Within ML-DFT-r2SCAN, the (101) surface of NaMn5P3 in Pnma is found to have an E$_{vac}$ − E$_F$ of 3.42 eV. Within ML-DFT-r2SCAN, a-Ge$_{41}$Si$_{15}$Te$_{44}$ (remark: a learned potential made the glass) is found to have an ε$_s$ of 21.4.